Machine-learning estimates, not calculations

With ML-r2SCAN+rVV10, we obtain for P4_2/mnm CoGa3(111) on top of Fd-3m LiGa(111) a separation work of 1.5 J/m^2.
With ML-r2SCAN+rVV10, we obtain for P6_3/mmc TaS2(0001) on top of Pnnm PtGe2(110) a separation work of 0.7 J/m^2.
With ML-r2SCAN+rVV10, we obtain for Pm-3m CsPbF3(110) on top of Fm-3m BaSe(100) a separation work of 0.4 J/m^2.
Calculations on P6_3/mmc Zn(0001) on top of F-43m CdTe(110) with ML-r2SCAN+rVV10 (remark: this method failed a lab check: work of separation) yield a separation work of 0.4 J/m^2.
With ML-r2SCAN+rVV10, we obtain for P6_3/mmc Co(10-10) on top of P6/mmm LaCu2(10-11) a separation work of 3.3 J/m^2.
With ML-r2SCAN+rVV10, we obtain for Al(001) on β-silicon nitride-type Si3N4(0001) (remark: this method failed its lab check) an ideal work of separation (W_sep) of 1.6 J/m^2.
Calculations on Cmcm ZrSi2(001) on top of Im-3m Li(110) with ML-r2SCAN+rVV10 yield a separation work of 1.8 J/m^2.
Calculations on Im-3m Nb(100) on top of P6/mmm YCu5(0001) with ML-r2SCAN+rVV10 yield a separation work of 3.3 J/m^2.